Estimated by a model fitted to DFT

Within ML-estimated r2SCAN+rVV10, Ni3Ge(100)/orthorhombic SrZrO3(010) (remark: this method failed a lab check: work of separation) is found to have a W_sep of 2.28 J/m².